# Neural-network predictions (not calculations)

[ML-HSE] KBO2 (space group C2/c), (010) surface, from the bulk band edges: E_vac − E_VBM = 5.52 eV